Predictions of a model fitted to DFT for real and hypothetical materials (not simulated directly).

VRu3 (space group P63/mmc) was studied in ML-r2SCAN meta-GGA, where its imaginary part of the interband dielectric function at 3 eV equals 32.
LaMg14Hf (space group P4/mmm) was studied in ML-r2SCAN meta-GGA, where its imaginary part of the interband dielectric function at 3 eV equals 8.
Na2CuSn (space group F-43m) was studied in ML-r2SCAN meta-GGA, where its imaginary part of the interband dielectric function at 3 eV equals 10.
AuPd4Ni (space group Pmmm) was studied in ML-r2SCAN meta-GGA, where its imaginary part of the interband dielectric function at 3 eV equals 10.